{"compound": "TaCo3", "space_group": "No. 194", "system": "Co vacancy hopping, path: the easiest", "method": "ML-r²SCAN on a learned potential's paths", "migration energy barrier [eV]": 1.56}
{"compound": "La2Hf2N3", "space_group": "No. 12", "system": "N vacancy hopping, path: the easiest", "method": "ML-r²SCAN on a learned potential's paths", "migration energy barrier [eV]": 2.53}
{"compound": "Ba2Co2OSe2Br2", "space_group": "No. 6", "system": "interstitial Br (Br_i) diffusion, ion charge: -1, path: the easiest", "method": "ML-r²SCAN on a learned potential's paths", "migration energy barrier [eV]": 0.31}
{"compound": "Ti2TcO6", "space_group": "Pbcn", "system": "Ti migration by the interstitial mechanism, charge: 2, path: the easiest", "method": "ML-HSE06 on a learned potential's paths", "migration energy barrier [eV]": 1.80}
{"compound": "Ca2NiCrO6", "space_group": "No. 225", "system": "O vacancy hopping, ion charge: -2, path: the easiest", "method": "ML-HSE06 on a learned potential's paths", "migration energy barrier [eV]": 0.65}
{"compound": "C16H14N4O6", "space_group": "P21/c", "system": "C migration by the vacancy mechanism, charge: 1, path: the easiest", "method": "ML-r²SCAN on a learned potential's paths", "migration energy barrier [eV]": 0.99}
{"compound": "Cu5AlO3S", "space_group": "No. 146", "system": "O vacancy hopping, ion charge: -2, path: the easiest", "method": "ML-r²SCAN on a learned potential's paths", "migration energy barrier [eV]": 0.80}
{"compound": "Y2O2(O2)", "space_group": "No. 152", "system": "O vacancy hopping, ion charge: 2, path: the easiest", "method": "ML-HSE06 on a learned potential's paths", "migration energy barrier [eV]": 0.75}